monoclinic GaS<sub>3</sub>Y in P2<sub>1</sub>/m, #11 (at T = 300 K) was studied in ML-r²SCAN+rVV10, where its isotope-pure lattice thermal conductivity (LTC) equals 3.9 W/m·K.

AlN(0001) with a ScPt<sub>3</sub> overlayer was studied in ML-r2SCAN, where its interface energy equals 1.82 J m-2.

Within ML-r²SCAN+rVV10, TiS<sub>2</sub>(0001) deposited on GeSe(100) (remark: this method failed a lab check) is found to have a work of interfacial separation of 0.38 J m-2.

rhombohedral In<sub>4</sub>Li<sub>3</sub>Sc in R-3m, #166 was studied in ML-r2SCAN, where its E<sub>form</sub> equals -0.38 eV atom⁻¹.

A Cu-for-Zn substitution (Cu<sub>Zn</sub>) in orthorhombic MgO<sub>3</sub>Zn<sub>2</sub> in Imm2, #44 was studied in ML-r²SCAN with HSE06 band edges (remark: further charges may be stable), where its donor level (+/0) above E<sub>v</sub> equals 0.83 eV.

In3Ga3AsPSe6 in C2/c was studied in ML-HSE06, where its high-frequency dielectric constant equals 7.46.

Within ML-r²SCAN+rVV10, amorphous Ge43B37Al20 oxynitride with 6% N (remark: a learned potential made the glass) is found to have a modulus of elasticity of 55 GPa.

monoclinic AuBiPb<sub>2</sub>S<sub>4</sub> in Cm, #8 was studied in ML-r2SCAN, where its predicted VBM–CBM gap equals 1.09 eV.

Within ML-PBEsol, Sr15Ti18In14Ge3C12 in I4/mcm is found to have a predicted VBM–CBM gap of 0.00 eV.

Within ML-r2SCAN, triclinic InMn<sub>3</sub>Sr<sub>3</sub>V<sub>5</sub> in P-1, #2 is found to have a plasma energy of 1.58 eV.

A Te-for-Ba substitution (Te<sub>Ba</sub>) in orthorhombic AgAuBa<sub>4</sub>O<sub>6</sub> in Cmcm, #63 was studied in ML-r²SCAN with HSE06 band edges (remark: further charges may be stable), where its acceptor level (0/-) above E<sub>v</sub> equals 2.02 eV.

Ti3Ba on amorphous Al2O3 with 4.5 O/nm² between them was studied in ML-r2SCAN (remark: a learned potential made the glass; this method failed a lab check), where its effective work function equals 3.05 eV.